Estimated by a model fitted to DFT

We ran surrogate r2SCAN+rVV10 on NbAu₂(101̄0) deposited on NbC(100) and found that its W_sep is 3.5 J/m^2. We ran surrogate r2SCAN+rVV10 on Re(0001) on top of BaO-terminated BaSnO₃(001) (cubic perovskite type) (remark: this method failed a lab check: a work of adhesion's change between two substrates) and found that its W_sep is 0.93 J/m^2. When AlP(111)B deposited on BaZnO₂(101̄0) is calculated with surrogate r2SCAN+rVV10, the W_sep is 1.22 J/m^2. When FePt(101) deposited on Co₂Si(101) is calculated with surrogate r2SCAN+rVV10, the W_sep is 4.12 J/m^2. We ran surrogate r2SCAN+rVV10 on Fm-3m NaI(110) on Pnnm CaBr2(100) and found that its W_sep is 0.36 J/m^2. When MgMoO₄(110) deposited on MgSiAs₂(110) is calculated with surrogate r2SCAN+rVV10, the W_sep is 0.65 J/m^2. When Sb(0001) on top of KTaO₃(110) (cubic perovskite type) is calculated with surrogate r2SCAN+rVV10 (remark: this method failed a lab check: a work of adhesion's change between two substrates), the W_sep is 0.29 J/m^2. When YNi₂(111) deposited on WC(101̄1) is calculated with surrogate r2SCAN+rVV10, the W_sep is 3.54 J/m^2. We ran surrogate r2SCAN+rVV10 on R-3m Ba2PCl(10-14) on Pm-3m RbCaF3(110) and found that its W_sep is 0.53 J/m^2. When Li(110) on LaGaO3(100) (orthorhombic perovskite structure) is calculated with surrogate r2SCAN+rVV10 (remark: this method failed a lab check: a work of adhesion's change between two substrates), the W_sep is 1.89 J/m^2. When P-4m2 Ga2AsP(100) [zincblende (110)] on P-43m Cu3VS4(110) is calculated with surrogate r2SCAN+rVV10, the W_sep is 1.02 J/m^2. We ran surrogate r2SCAN+rVV10 on Pt₂Si(112) deposited on LaS(100) and found that its W_sep is 2.2 J/m^2. We ran surrogate r2SCAN+rVV10 on TaSb₂(201̄) deposited on β-W(110) and found that its W_sep is 3.09 J/m^2. When SiS₂(010) deposited on ZnSe(110) is calculated with surrogate r2SCAN+rVV10, the W_sep is 0.2 J/m^2. We ran surrogate r2SCAN+rVV10 on BaO(100) deposited on perovskite CaSnO₃(001) and found that its W_sep is 0.7 J/m^2. We ran surrogate r2SCAN+rVV10 on Sn(100) deposited on Si(111) (remark: this method failed a lab check: work of separation) and found that its W_sep is 1.9 J/m^2. We ran surrogate r2SCAN+rVV10 on I4/mmm TaNi2(110) on Immm Nb3B4(001) and found that its W_sep is 4.5 J/m^2. When CuSe₂(001) deposited on AlGaN₂(110) [wurtzite (10-10)] is calculated with surrogate r2SCAN+rVV10 (remark: this method failed a lab check: work of separation), the W_sep is 1.34 J/m^2. When Ni₃C(101̄4) deposited on In(001) is calculated with surrogate r2SCAN+rVV10, the W_sep is 3.12 J/m^2. When TiB(101) deposited on PtIn₂(111) is calculated with surrogate r2SCAN+rVV10, the W_sep is 2.93 J/m^2. When P63/mmc CrSb(10-10) on Fm-3m LiI(100) is calculated with surrogate r2SCAN+rVV10 (remark: this method failed a lab check: work of separation), the W_sep is 0.21 J/m^2. When Ag(110) deposited on Cu₃Al(021) is calculated with surrogate r2SCAN+rVV10, the W_sep is 2.62 J/m^2. When PbS(111) deposited on hexagonal BN(0001) is calculated with surrogate r2SCAN+rVV10, the W_sep is 0.23 J/m^2. When Tl(0001) on top of Sr-terminated SrZrO₃(101) (orthorhombic perovskite type) is calculated with surrogate r2SCAN+rVV10 (remark: this method failed a lab check: a work of adhesion's change between two substrates), the W_sep is 0.62 J/m^2.